Properties predicted by machine learning for real and hypothetical materials:

According to ML-r²SCAN with HSE06's shift, amorphous P38Te7Se55 (remark: a learned potential made the glass; this method failed a lab check) has a predicted Tauc gap of 1.49 eV.
At the ML-r2SCAN level, tetragonal La2TbAu (No. 99) (remark: 4f levels left out) shows a predicted band gap of 0.00 eV.
At the ML-r²SCAN+rVV10 level, amorphous 45.8TiO2·20.5La2O3·24.1HfO2·9.6SiO2 (remark: a learned potential made the glass) shows a formation energy of -3.58 eV/atom.
According to ML-r2SCAN, SrCu4Zn8 (I4/mmm) has a bulk modulus of 93 GPa.
At the ML-r²SCAN+U level, monoclinic Zn2Fe(VO4)2·4H2O (No. 14) shows an electron effective mass of 13.4 m_e.
At the ML-r2SCAN level, La3Ni2In3 (C2/m) shows a bulk modulus of 59 GPa.
At the ML-r²SCAN+rVV10 with HSE06 band edges level, PdSe2 monolayer/Ag(110) (remark: this method failed a lab check) shows an electron barrier of 0.69 eV.
At the ML-r²SCAN+rVV10 level, amorphous Al69P31 oxide (remark: a learned potential made the glass) shows a formation energy of -2.95 eV/atom.
According to ML-r²SCAN with hybrid band edges, amorphous Al0.8In0.2O1.5 on 4H-SiC (remark: a learned potential made the glass; this method failed a lab check) has an electron barrier of -0.47 eV.
At the ML-HSE06 level, Sb on the O site (Sb_O) in triclinic ordered Hf0.75Zr0.25O2 (No. 1) (remark: further charges may be stable) shows a transition level above valence band (0/-1) of 3.58 eV.
At the ML-r2SCAN level, an isolated Al impurity in hexagonal Ru (No. 194) shows a heat of solution from its element of -0.64 eV.
According to ML-r²SCAN+rVV10 with HSE06 band edges, Ir(111) in contact with scheelite-structured LiYF4(101) has an electron barrier of 5.00 eV.
According to ML-r2SCAN, monoclinic Sc12SbRh2Se4S4 (No. 10) has a plasma frequency of 2.33 eV.
At the ML-r2SCAN level, tetragonal TaVPt6 (No. 123) shows a plasma frequency of 2.78 eV.
According to ML-r²SCAN+rVV10, RuAl(110) in contact with fluorite-structured BaF2(111) (remark: this method failed a lab check) has a work of separation of 0.56 J/m².
At the ML-r2SCAN level, the hexagonal YZnZr (11-23) surface (No. 194) shows a surface energy of 1.43 J/m2.